Output of a DFT surrogate for materials that may not exist (not simulated directly):

* CsYF4 (space group Pm-3m): ML-r2SCAN shifted to the HSE06 gap ν$_{d}$ 91
* Na$_{2}$Ag$_{3}$Cl$_{5}$ (space group C2/m, no. 12): ML-r2SCAN+rVV10 shifted to the HSE06 gap ν$_{d}$ 30.9
* LaHBrCl (space group R3m, no. 160): ML-r2SCAN+rVV10 shifted to the HSE06 gap ν$_{d}$ 28.0
* Ag$_{2}$BaSnS$_{4}$ (space group I$\bar{4}$2m, no. 121): ML-r2SCAN shifted to the HSE06 gap ν$_{d}$ 11.1
* CaPd(AlO$_{3}$)$_{2}$ (space group R$\bar{3}$, no. 148): ML-r2SCAN shifted to the HSE06 gap ν$_{d}$ 18.5
* NiHF$_{2}$ (space group Fddd, no. 70): ML-r2SCAN shifted to the HSE06 gap ν$_{d}$ 65
* Ra$_{4}$Nb$_{2}$O$_{9}$ (space group P2$_{1}$/c, no. 14): ML-r2SCAN shifted to the HSE06 gap ν$_{d}$ 31.3
* BaCa(TeO$_{4}$)$_{2}$ (space group R$\bar{3}$, no. 148): ML-r2SCAN shifted to the HSE06 gap ν$_{d}$ 39.7
* PbBiO2Br (space group I4mm): ML-r2SCAN shifted to the HSE06 gap ν$_{d}$ 15.3
* BaPb(BO$_{3}$)$_{2}$ (space group R$\bar{3}$, no. 148): ML-r2SCAN shifted to the HSE06 gap ν$_{d}$ 24.5
* gadolinium pyrosilicate (space group P2$_{1}$/c, no. 14): ML-r2SCAN shifted to the HSE06 gap ν$_{d}$ 72
* Na$_{4}$InAsO$_{6}$ (space group C2, no. 5): ML-r2SCAN shifted to the HSE06 gap ν$_{d}$ 35.5
* Ge$_{14}$As$_{21}$H$_{12}$C$_{6}$N$_{5}$ (space group C2, no. 5): ML-r2SCAN shifted to the HSE06 gap ν$_{d}$ 7.3
* Ag$_{2}$TeF$_{6}$ (space group R$\bar{3}$, no. 148): ML-r2SCAN+rVV10 shifted to the HSE06 gap ν$_{d}$ 24.6
* potassium tetrafluorozincate (space group P$\bar{4}$3m, no. 215): ML-r2SCAN+U shifted to the HSE06 gap ν$_{d}$ 92
* Na$_{2}$NpF$_{6}$ (space group C2, no. 5): ML-r2SCAN shifted to the HSE06 gap ν$_{d}$ 68
* Tc2O5(SeO4)2 (space group Pba2): ML-r2SCAN+rVV10 shifted to the HSE06 gap ν$_{d}$ 17.9
* C$_{8}$H$_{8}$Cl$_{2}$NiN$_{2}$Si$_{2}$ (space group C2/c, no. 15): ML-r2SCAN+rVV10 shifted to the HSE06 gap ν$_{d}$ 25.6
* C$_{14}$H$_{11}$RbO$_{4}$ (space group C2/c, no. 15): ML-r2SCAN+rVV10 shifted to the HSE06 gap ν$_{d}$ 24.1
* C6H16Cl2P2Pb (space group P-1): ML-r2SCAN+rVV10 shifted to the HSE06 gap ν$_{d}$ 22.4
* SiC$_{3}$H$_{9}$I (space group C2/c, no. 15): ML-r2SCAN+rVV10 shifted to the HSE06 gap ν$_{d}$ 35.8
* C$_{14}$H$_{13}$N$_{3}$ (space group P$\bar{1}$, no. 2): ML-r2SCAN+rVV10 shifted to the HSE06 gap ν$_{d}$ 14.3
* MgLaGaS$_{4}$ (space group I$\bar{4}$, no. 82): ML-r2SCAN shifted to the HSE06 gap ν$_{d}$ 16.2
* La$_{2}$Ti$_{2}$GeO$_{9}$ (space group C2/m, no. 12): ML-r2SCAN shifted to the HSE06 gap ν$_{d}$ 28.5
* Mg$_{3}$ZnBr$_{8}$ (space group R$\bar{3}$m, no. 166): ML-r2SCAN+rVV10 shifted to the HSE06 gap ν$_{d}$ 35.3
* C12H16P2O4S2 (space group P21): ML-r2SCAN+rVV10 shifted to the HSE06 gap ν$_{d}$ 23.9
* Cs3CeF6 (space group C2/m, no. 12): ML-r2SCAN+U shifted to the HSE06 gap ν$_{d}$ 73
* CaCuTaS$_{4}$ (space group P2$_{1}$/m, no. 11): ML-r2SCAN+rVV10 shifted to the HSE06 gap ν$_{d}$ 8.9
* Cs2Mg2Mo3O12 (space group P1): ML-r2SCAN shifted to the HSE06 gap ν$_{d}$ 33.3
* Ca2PbCeO6 (space group P21/c, no. 14): ML-r2SCAN shifted to the HSE06 gap ν$_{d}$ 17.0
* GdZr2Ti5NbO18 (space group Pna21): ML-r2SCAN shifted to the HSE06 gap ν$_{d}$ 24.8
* KHg(SHfAs)3 (space group P21/m): ML-r2SCAN shifted to the HSE06 gap ν$_{d}$ 7.9